Neural-network predictions for possibly hypothetical materials:

Calculations on K$_2$RbGdGa$_2$O$_6$ (space group P-3m1) with ML-DFT (r2SCAN) yield a valence-band hole effective mass of 4 m_0.
Calculations on Cs$_2$Rb$_3$IO$_6$ (space group C2/m) with ML-DFT (r2SCAN) yield a valence-band hole effective mass of 9 m_0.
With ML-r2SCAN+U, we obtain for the gallium titanium oxide GaTi$_{15}$O$_{32}$ (space group Cm) a valence-band hole effective mass of 5 m_0.
With ML-r2SCAN+rVV10, without spin-orbit coupling, averaged at 300 K, over all directions, we obtain for Li$_8$LaTi$_8$Bi$_7$O$_{32}$ (space group P-1) an avg. m$_h$* of 4 m_0.
With ML-DFT (r2SCAN), we obtain for AcMgIO$_6$ (space group C2) a valence-band hole effective mass of 6 m_0.
With ML-DFT (r2SCAN), we obtain for Ag2NbOF5 (space group Cm) a valence-band hole effective mass of 7 m_0.
With ML-r2SCAN+rVV10, we obtain for C18H24NiBr6O6 (space group P-1) a valence-band hole effective mass of 10 m_0.
Calculations on C22H38N2O6Se2 (space group P-1) with ML-r2SCAN+rVV10 yield a valence-band hole effective mass of 11 m_0.